NbCuGa (space group No. 107)
functional: ML-DFT (r2SCAN)
interband ε2 at 1.25 eV: 24

TiZnGa₂Rh₄ (space group No. 166)
functional: ML-DFT (r2SCAN)
interband ε2 at 1.25 eV: 22

Y6FeTe2 (space group Fm-3m)
functional: ML-r2SCAN+rVV10
interband ε2 at 1.25 eV: 22

Sr₃Pt₂ (space group No. 65)
functional: ML-DFT (r2SCAN)
interband ε2 at 1.25 eV: 17

titanium silicon carbide (space group No. 108)
functional: ML-DFT (r2SCAN)
interband ε2 at 1.25 eV: 24

Mn9Al4Ge4Pd10 (space group F-43m)
functional: ML-DFT (r2SCAN)
interband ε2 at 1.25 eV: 23

PtAu₃ (space group No. 221)
functional: ML-DFT (r2SCAN)
interband ε2 at 1.25 eV: 18

Sr₃Zr₄Sn₄ (space group No. 71)
functional: ML-DFT (r2SCAN)
interband ε2 at 1.25 eV: 17

Sc3RhC4 (space group C2/m)
functional: ML-DFT (r2SCAN)
interband ε2 at 1.25 eV: 18

Ba₅Ir₆Zn (space group No. 71)
functional: ML-DFT (r2SCAN)
interband ε2 at 1.25 eV: 17

In₆B (space group No. 194)
functional: ML-DFT (r2SCAN)
interband ε2 at 1.25 eV: 58

MgRuPdSi₂ (space group No. 119)
functional: ML-DFT (r2SCAN)
interband ε2 at 1.25 eV: 25

In12Co6Bi (space group Im-3)
functional: ML-DFT (r2SCAN)
interband ε2 at 1.25 eV: 38

La₃InRu₂ (space group No. 164)
functional: ML-DFT (r2SCAN)
interband ε2 at 1.25 eV: 32

CrNiCo (space group No. 107)
functional: ML-DFT (r2SCAN)
interband ε2 at 1.25 eV: 46

CuLaGe₂ (space group No. 62)
functional: ML-DFT (r2SCAN)
interband ε2 at 1.25 eV: 27

MgPt₈Sn₂ (space group No. 71)
functional: ML-DFT (r2SCAN)
interband ε2 at 1.25 eV: 38

VRe4N3 (space group P-6m2)
functional: ML-DFT (r2SCAN)
interband ε2 at 1.25 eV: 22

Y₂BiGa (space group No. 166)
functional: ML-DFT (r2SCAN)
interband ε2 at 1.25 eV: 21

Ca₂AgAu₃Sb₄ (space group No. 115)
functional: ML-DFT (r2SCAN)
interband ε2 at 1.25 eV: 12

Y₃Rh₂Cr₂N₃ (space group No. 139)
functional: ML-DFT (r2SCAN)
interband ε2 at 1.25 eV: 21

Li3Pd4Bi (space group I4/mmm)
functional: ML-DFT (r2SCAN)
interband ε2 at 1.25 eV: 18

La₃Zr₂Al₃ (space group No. 71)
functional: ML-DFT (r2SCAN)
interband ε2 at 1.25 eV: 36

SmSrAs₂ (space group No. 129)
functional: ML-DFT (r2SCAN)
interband ε2 at 1.25 eV: 5.9

LiLa₂Mg₃ (space group No. 65)
functional: ML-DFT (r2SCAN)
interband ε2 at 1.25 eV: 30

NiTa₂Mn₃ (space group No. 123)
functional: ML-DFT (r2SCAN)
interband ε2 at 1.25 eV: 32

La₅Pd₂In (space group No. 140)
functional: ML-DFT (r2SCAN)
interband ε2 at 1.25 eV: 34

CuY₆S₅ (space group No. 162)
functional: ML-DFT (r2SCAN)
interband ε2 at 1.25 eV: 22

YScMg₄ (space group No. 71)
functional: ML-DFT (r2SCAN)
interband ε2 at 1.25 eV: 21

NiSn2Sb8Ir2Pd2 (space group P21/c)
functional: ML-DFT (r2SCAN)
interband ε2 at 1.25 eV: 29

CrCoIr₂ (space group No. 63)
functional: ML-DFT (r2SCAN)
interband ε2 at 1.25 eV: 44

MgPd2In (space group P4/mmm)
functional: ML-DFT (r2SCAN)
interband ε2 at 1.25 eV: 3.4